Predictions of a model fitted to DFT for possibly hypothetical materials (not first-principles results).

Pm-3m Ba3SnO(100) on F-43m CdSe(110) was studied in ML-r2SCAN+rVV10 with HSE06 band edges (remark: this method failed a lab check), where its E_c − E_F at the interface equals -0.22 eV. The (211) surface of Re4F (Pm-3m) was studied in ML-DFT (r2SCAN), where its surface energy per unit area equals 1.90 J/m².